* AlAsSb (93.75% Sb)/InAlSb (25% In) heterojunction, coherently strained to (110)-oriented GaSb: ML-HSE06 + spin-orbit coupling (remark: this method failed a lab check) CBM of In0.25Al0.75Sb relative to AlAs0.0625Sb0.9375 -0.06 eV